According to ML-r2SCAN, the tetragonal GdFeC(211) surface [P4₂/mmc] has a γ_surf of 1.71 J m⁻².
According to ML-r2SCAN, the rhombohedral Hf₂B₃Al(101̄1) surface [R3̄m] has a γ_surf of 2.79 J m⁻².
According to ML-r2SCAN, the (10-17) surface of Sc4AlIn4N [P-6m2] has a γ_surf of 0.98 J m⁻².
At the ML-r2SCAN level, the orthorhombic Y₃Zn₄Si₄(105) surface [Immm] shows a γ_surf of 1.09 J m⁻².